# Machine-learning estimates for known or invented materials

CuCoTi<sub>6</sub> (I4/mmm), (100)-oriented surface / ML-r²SCAN / workfunction: 4.03 eV
bcc gold, Al in dilute solid solution / ML-r²SCAN / impurity solution energy relative to its pure element: -0.86 eV
amorphous Ga–Ge–As (18 at.% Ga, 39 at.% Ge and 43 at.% As) / ML-r2SCAN+rVV10 (remark: a learned potential made the glass) / formation energy per atom (E<sub>form</sub>): -0.04 eV atom⁻¹
Sr2ScO3Br (P4/nmm), at 300 K / ML-r2SCAN+U+rVV10 / lattice thermal conductivity κ<sub>l</sub> in the absence of isotopic disorder: 3.21 W/(m·K)